Approximate values: calculated results with some random noise added.

Going by approximate HSE06 + spin-orbit coupling, the valence band offset of In0.1875Al0.625Ga0.1875As0.5P0.5 with respect to Ge for the interface of In0.1875Al0.625Ga0.1875As0.5P0.5 with Ge, (110) orientation, at the in-plane lattice constant of Ge should be about -1.20 eV.
The approximate DFT-r2SCAN migration energy in the (0 0 1) plane for diffusion of interstitial Zn in ordered zinc-blende InGaAs2 (2+ charge state) is 0.5 eV.
What does approximate DFT-HSE06 give for the E_b (neutral pair from neutral constituents, > 0 is attractive) of a Mg atom occupying a Si lattice site next to Li at an interstitial site in α-quartz SiO2 (No. 154) (remark: the host may rearrange around Mg_Si(0))? about 7.08 eV.
The predicted valence band offset of LaScO3 with respect to Sr0.5Pb0.5ZrO3 for the interface of LaScO3 with Sr0.5Pb0.5ZrO3, (001) orientation, at the in-plane lattice constant of LaScO3, using approximate dielectric-dependent hybrid + spin-orbit coupling, is about -1.0 eV.
When 1L-BN/1L-SnO is treated with approximate r²SCAN+rVV10 with HSE06 band edges, the conduction band offset of BN with respect to SnO is 1.12 eV.
Applied to a Si atom occupying a Ga lattice site next to a Ga vacancy in zinc-blende GaP (remark: Si_Ga–v_Ga can rearrange into a lower defect; v_Ga can rearrange into a lower defect), approximate DFT-HSE06 gives the E_b (neutral pair from neutral constituents, > 0 is attractive) as 2.3 eV.
Approximate r²SCAN+rVV10 with HSE06 band edges predicts the valence band offset of PtSe2 with respect to CdPSe3 for 1L-CdPSe3/1L-PtSe2 (remark: this method failed a lab check: barrier for holes) to be 0.38 eV.
In approximate DFT-r2SCAN, the unrelaxed W_sep associated with InTa on amorphous ZrO2 (remark: a learned potential made the glass) is about 0.49 J/m^2.
Result for the N-doped Mo Σ3(111) GB (substitution at the open site), approximate r²SCAN (VASP, on a learned potential's structure, cutoff ev: 450, mesh ang: 32, semicore: True) level, segregation energy per defect: -1.81 eV.
Using approximate HSE06 + spin-orbit coupling, we find that the conduction band offset of GaP0.6875Sb0.3125 with respect to Al0.5Ga0.5As for the interface of AlGaAs (Al content 50%) with GaPSb (Sb content 31.25%), (001) orientation, at the in-plane lattice constant of GaAs0.8125P0.1875 is 0.1 eV.
In this work, the valence band offset of AlInN2 with respect to Bi2O2Te for the AlInN2(110) [wurtzite (10-10)]/Bi2O2Te(112) heterojunction at the approximate r²SCAN+rVV10 with HSE06 band edges level is about -1.33 eV.
In this work, the interfacial interstitial energy relative to the main interface site for nitrogen substituted for germanium or silicon at the interface of Si0.75Ge0.25 grown on Si(001) (incorporated dose: 1.69x10^14 at/cm2) (remark: another sort of site lies lower; the alloy is an ordered stand-in; a nearly equal site gives another shift) at the approximate DFT-r2SCAN level is -0.3 eV.
For a system consisting of the interface of GaAsSb (Sb content 81.25%) with InP, (001) orientation, at the in-plane lattice constant of InP, the approximate HSE06 + spin-orbit coupling valence band offset of GaAs0.1875Sb0.8125 with respect to InP is 1.19 eV.
Approximate DFT-HSE06 | interstitial F at the GaAs/Ge(001) interface (incorporated dose: 1.55x10^14 at/cm2) | energy to transfer the dopant from the GaAs interior to the interface | -0.22 eV
The entry for a Hf atom occupying a Si lattice site next to a P atom occupying a Si lattice site in beta-Si3N4 (remark: some electrons of Hf_Si(-2) may be the host's own) records the approximate PBE0 E_b (Hf_{Si}′′ + P_{Si}′ ⇌ (Hf_{Si}-P_{Si})′′′, > 0 is attractive) as 1.1 eV.
For Re solute in Mo at 600 K, the strongest segregation energy expected from approximate DFT-r2SCAN is about -0.67 eV.
If approximate DFT-r2SCAN is used for Ge on Zr's site next to Ti on Zr's site in monoclinic ZrO2 (P21/c), the resulting metastable (0/-) charge transition level above the VBM is about 2.90 eV.
